Surrogate-model predictions

ML-r²SCAN+rVV10 gives SrMg2Sb2(0001) grown on RbHoSe2(0001) a W_sep of 0.23 J m-2. ML-r²SCAN+rVV10 predicts that Pt2Ge(10-10) grown on zirconium triselenide (001) (remark: this method failed a lab check: work of separation) has a W_sep of 0.94 J m-2. ML-r²SCAN+rVV10 gives BaPd(010) grown on boron phosphide (100) (remark: this method failed a lab check: work of separation) a W_sep of 2.65 J m-2. ML-r²SCAN+rVV10 gives Pd3Sn(111) grown on nickel monoaluminide (110) a W_sep of 3.06 J m-2. ML-r²SCAN+rVV10 gives aluminum arsenide (110) grown on cubic gallium nitride (110) a W_sep of 1.83 J m-2. ML-r²SCAN+rVV10 gives AuZn(111) grown on lutetium monosulfide (100) a W_sep of 1.84 J m-2. ML-r²SCAN+rVV10 gives Y4C5(100) grown on Co2FeSi(110) a W_sep of 2.04 J m-2. ML-r²SCAN+rVV10 gives Pnma BaCu2S2(100) on R-3m TlErS2(0001) a W_sep of 0.68 J m-2. ML-r²SCAN+rVV10 gives TaMoN(001) grown on barium zincate (01-12) (remark: this method failed a lab check: work of separation) a W_sep of 1.53 J m-2. ML-r²SCAN+rVV10 gives scandium dodecaboride (100) grown on Sr3GeO(010) (remark: this method failed a lab check: work of separation) a W_sep of 1.99 J m-2. ML-r²SCAN+rVV10 gives Sb2Te2Se(0001) grown on titanium dioxide (101) [I4_1/amd] a W_sep of 0.26 J m-2. ML-r²SCAN+rVV10 predicts that Fm-3m HoS(100) on Pm-3m ScRh3(111) has a W_sep of 2.47 J m-2. ML-r²SCAN+rVV10 gives magnesium(10-10) grown on gadolinium orthogallate (110) (remark: this method failed a lab check: work of separation) a W_sep of 1.55 J m-2. ML-r²SCAN+rVV10 gives SrVO3(110) (cubic perovskite structure) with a barium(110) overlayer (remark: this method has passed no lab check, and failed one on pairs that react) a W_sep of 1.47 J m-2. ML-r²SCAN+rVV10 gives antimony(0001) grown on RbTmO2(0001) (remark: this method failed a lab check: work of separation) a W_sep of 0.3 J m-2. ML-r²SCAN+rVV10 predicts that Ti2GaN(0001) grown on LaCd(110) has a W_sep of 2.82 J m-2. ML-r²SCAN+rVV10 predicts that YMg(110) grown on Hf2Te(001) has a W_sep of 1.49 J m-2. ML-r²SCAN+rVV10 predicts that Pd2B(010) grown on iron platinum (101) has a W_sep of 2.93 J m-2. ML-r²SCAN+rVV10 gives Y(0001) on CaTiO3(100) (orthorhombic perovskite structure) (remark: this method failed a lab check: a work of adhesion's change between two substrates) a W_sep of 2.25 J m-2. ML-r²SCAN+rVV10 predicts that La3TaO7(100) grown on Ba3GeO(010) has a W_sep of 1.6 J m-2. ML-r²SCAN+rVV10 predicts that CaTi2O4(001) grown on palladium(100) has a W_sep of 2.25 J m-2. ML-r²SCAN+rVV10 predicts that P6/mmm NbB2(10-11) on Pm-3m Ti3InN(110) has a W_sep of 4.48 J m-2. ML-r²SCAN+rVV10 gives beryllium selenide (110) grown on V2MoO8(010) a W_sep of 1.01 J m-2. ML-r²SCAN+rVV10 gives Im-3m Cr(100) on Cmcm YGe3(010) a W_sep of 3.11 J m-2.